Estimates, from a fitted model

Columns: ML-estimated thermal conductivity κ [W/m·K]; ML-estimated bulk modulus [GPa]; ML-estimated melting point [K]
Rb2Li0.97TmAg0.03Cl6 is 0.76 23.0 943
V2PdS6 is 12.6 47.0 1201
Nb6Rh16B7 is 7.3 270 1770
FeGeSe is 6.1 64 1134
Co9Ni9Sb14As2 is 20.3 126 1277
CsSiBrO5 is 1.41 27.1 849
CaLa2GeO6 is 3.22 140 2093
Zr0.56Hf0.56Ir0.98Sb0.9 is 5.7 164 2141
Mn5As3O12F is 2.66 103 1490
Fe2Si2O7 is 7.5 125 1544
CaV is 30.9 38.2 1221
GaPdSeO is 6.7 74 1234
ZrCrP is 7.3 165 2130
Cd4Fe6O13 is 5.9 163 1658
EuCo1.67Ni0.33Sb2 is 6.5 66 1389
NaBiGeO4 is 1.55 50.1 1112
Nb2PdS6 is 13.0 51 1448
EuMg2Mn2 (P-3m1, No. 164) is 3.97 34.9 1041
LuFeAg2F8 is 1.10 68 936
NiSbTe is 24.5 86 1152
TiTl6Sb2Se8 is 0.244 24.7 745
indium(II) oxide is 21.2 93 1596
TbAlH6 is 4.52 63 1022
Tl0.1Rb0.9Br is 0.86 13.8 843